# Learned estimates of DFT results for known or invented materials (not first-principles results)

crystal & symmetry & case & theory & remark & result \\
\hline
amorphous SiO2/HfO2 with a mixed-oxide dipole layer (50% V, 50% Pm) & - & - & ML-r2SCAN & a learned potential made the glass; this method failed a lab check; the HfO2 is largely crystalline & threshold shift -0.317 V \\
CsNa2YCd2Sb2Se10 & I-4 & (114) surface & ML-r2SCAN+rVV10 & - & surface energy 0.41 J/m² \\
Li6Cd2ZnSi3Se12 & I-4, no. 82 & - & ML-r2SCAN+rVV10 and HSE06 & - & electronic permittivity 4.93 \\
Ag (111)/Y2Si2O7 (110) interface & - & - & ML-r2SCAN+rVV10 with HSE06 band edges & - & electron barrier 2.71 eV \\